Machine-learning estimates, not calculations

Crystal & Functional & Remark & Result \\
\hline
NbSe2(0001) on top of TaRu(101) & estimated r2SCAN+rVV10 & - & interface separation energy 2.34 J m-2 \\
Pt(111) on top of Ba2BiSbO6(10-11) & estimated r2SCAN+rVV10 & this method failed a lab check: work of separation & interface separation energy 0.96 J m-2 \\
P-3m1 MgI2(0001) on P63mc AlN(0001)A & estimated r2SCAN+rVV10 & - & interface separation energy 0.27 J m-2 \\
Cu(111) deposited on YB-terminated aluminium diboride-type YB2(11−21) & estimated r2SCAN+rVV10 & this method has passed no lab check, and failed one on pairs that react & work of interfacial separation per unit area 2.92 J m-2 \\